ZnS2O7 [P-1]
functional: ML-r2SCAN
electronic polarizability: 10.5 Å³ per formula unit

CaSnP2 [I-42d]
functional: ML-HSE06
electronic polarizability: 18.0 Å³ per formula unit